# Surrogate-model predictions for possibly hypothetical materials (not simulated directly)

Rb₃KTl₂Br₆ [C2/m, No. 12], (001) slab | ML-r2SCAN+D4 | specific surface energy 0.19 J m⁻²
Cd₅SeS₄ [R3m, No. 160], (112̄0) slab | ML-r2SCAN+rVV10 | specific surface energy 0.51 J m⁻²
Cs(NO₃)₂ [C2/c, No. 15], (111̄) slab | ML-DFT (r2SCAN) | specific surface energy 0.08 J m⁻²
Na4HgP2 [R-3m], (01-12) surface | ML-DFT (r2SCAN) | specific surface energy 0.32 J m⁻²
Th3AuAsSe [Imm2], (110) surface | ML-r2SCAN+rVV10 | specific surface energy 1.19 J m⁻²
LaNaSnTe [P4/nmm, No. 129], (001) slab | ML-DFT (PBEsol) | specific surface energy 0.30 J m⁻²
Au₃Cu [Pnma, No. 62], (010) slab | ML-DFT (r2SCAN) | specific surface energy 1.02 J m⁻²
Mg3Te2Cl4 [P-1], (110) surface | ML-r2SCAN+rVV10 | specific surface energy 0.30 J m⁻²
Ca3Ti3Mo2N6 [P63mc], (10-10) surface | ML-DFT (r2SCAN) | specific surface energy 1.55 J m⁻²
P2H12C4SeF [P21/c], (012) surface | ML-r2SCAN+rVV10 | specific surface energy 0.13 J m⁻²
MoSe₄ [R3̄m, No. 166], (101̄7) slab | ML-DFT (LDA) | specific surface energy 0.24 J m⁻²
Ta₂AlC [P6₃/mmc, No. 194], (101̄0) slab | ML-DFT (r2SCAN) | specific surface energy 2.26 J m⁻²